Task: estimate the ML-r2SCAN+rVV10 with HSE06 band edges result for copper(001) on lithium fluoride (110) (rock salt type).
Answer: Schottky barrier Φn 5.9 eV

Q: What does ML-r2SCAN+rVV10 with HSE06 band edges give for iridium(001) on disilicon dinitride oxide (110) (sinoite type)?
A: The Schottky barrier Φn is 4.4 eV.

Q: What does ML-r2SCAN+rVV10 with HSE06 band edges give for AgMg(110) on SrMoO4(112) (scheelite structure)?
A: The Schottky barrier Φn is 0.6 eV.

Q: What does ML-r2SCAN+rVV10 with HSE06 band edges give for iron(110) on yttrium tantalate (010) (M′-fergusonite type)?
A: The Schottky barrier Φn is 1.1 eV.

Task: estimate the ML-r2SCAN+rVV10 with HSE06 band edges result for Ta(110) on Y2SiO5(−111) (X2 oxyorthosilicate structure).
Answer: Schottky barrier Φn 2.3 eV

Task: estimate the ML-r2SCAN+rVV10 with HSE06 band edges result for Pd(111) on YTaO4(010) (M′-fergusonite structure).
Answer: Schottky barrier Φn 1.8 eV

Task: estimate the ML-r2SCAN+rVV10 with HSE06 band edges result for rhenium(0001) on sodium chloride (001) (rock salt type).
Answer: Schottky barrier Φn 2.9 eV

Q: What does ML-r2SCAN+rVV10 with HSE06 band edges give for thallium(0001) on Ca-terminated calcium titanate (010) (orthorhombic perovskite type)?
A: The Schottky barrier Φn is 1.2 eV.

Task: estimate the ML-r2SCAN+rVV10 with HSE06 band edges result for CuZn(110) on copper aluminum oxide (01−12) (delafossite type).
Answer: Schottky barrier Φn 1.7 eV

Task: estimate the ML-r2SCAN+rVV10 with HSE06 band edges result for tin(100) on aluminum fluoride (01−12) (rhombohedral trifluoride type).
Answer: Schottky barrier Φn 1.6 eV

Q: What does ML-r2SCAN+rVV10 with HSE06 band edges give for titanium nitride (001) on lead(II) oxide (001) (litharge type)?
A: The Schottky barrier Φn is 0.0 eV.

Task: estimate the ML-r2SCAN+rVV10 with HSE06 band edges result for osmium(0001) on molybdenum trioxide (100) (molybdite type).
Answer: Schottky barrier Φn 0.4 eV

Q: What does ML-r2SCAN+rVV10 with HSE06 band edges give for nickel(001) on ZrO2-terminated barium zirconate (001) (cubic perovskite type)?
A: The Schottky barrier Φn is 1.7 eV.

Task: estimate the ML-r2SCAN+rVV10 with HSE06 band edges result for silver(001) on beryllium aluminate (101) (olivine type).
Answer: Schottky barrier Φn 4.7 eV

Task: estimate the ML-r2SCAN+rVV10 with HSE06 band edges result for Sn(100) on LiCl(001) (rock salt structure).
Answer: Schottky barrier Φn 4.0 eV

Task: estimate the ML-r2SCAN+rVV10 with HSE06 band edges result for nickel monoaluminide (110) on lead fluoride (110) (fluorite type).
Answer: Schottky barrier Φn 2.1 eV

Task: estimate the ML-r2SCAN+rVV10 with HSE06 band edges result for antimony(0001) on Hf-terminated strontium hafnate (101) (orthorhombic perovskite type).
Answer: Schottky barrier Φn 3.4 eV

Task: estimate the ML-r2SCAN+rVV10 with HSE06 band edges result for Sn(100) on CaF2(111) (fluorite structure).
Answer: Schottky barrier Φn 3.9 eV

Q: What does ML-r2SCAN+rVV10 with HSE06 band edges give for platinum(111) on barium tungstate (101) (scheelite type)?
A: The Schottky barrier Φn is 3.7 eV.

Q: What does ML-r2SCAN+rVV10 with HSE06 band edges give for copper(111) on lithium gallate (010) (β-NaFeO2 type)?
A: The Schottky barrier Φn is 1.8 eV.

Q: What does ML-r2SCAN+rVV10 with HSE06 band edges give for potassium(110) on calcium fluoride (111) (fluorite type)?
A: The Schottky barrier Φn is 1.6 eV.

Q: What does ML-r2SCAN+rVV10 with HSE06 band edges give for copper(111) on Sr-terminated strontium zirconate (010) (orthorhombic perovskite type)?
A: The Schottky barrier Φn is 2.1 eV.

Task: estimate the ML-r2SCAN+rVV10 with HSE06 band edges result for strontium(111) on calcium zirconate (001) (orthorhombic perovskite type).
Answer: Schottky barrier Φn 0.7 eV

Task: estimate the ML-r2SCAN+rVV10 with HSE06 band edges result for Cu3Au(111) on CaMoO4(001) (scheelite structure).
Answer: Schottky barrier Φn 0.7 eV